A fitted model's guesses for materials that may not exist

Compound; Functional; Remark; Result
interface of Zn0.3125Mg0.6875S0.875Se0.125 with Zn0.1875Mg0.8125S0.5625Se0.4375 on a (001) MgS0.875Se0.125 substrate; ML-HSE06 + spin-orbit coupling; this method failed a lab check; conduction band offset Ec(Zn0.1875Mg0.8125S0.5625Se0.4375) − Ec(Zn0.3125Mg0.6875S0.875Se0.125) 0.00 eV
interface of GaAs0.25P0.75 with In0.1875Ga0.8125As0.4375Sb0.5625 on a (110) InP substrate; ML-HSE06 + spin-orbit coupling; this method failed a lab check; conduction band offset Ec(In0.1875Ga0.8125As0.4375Sb0.5625) − Ec(GaAs0.25P0.75) 0.23 eV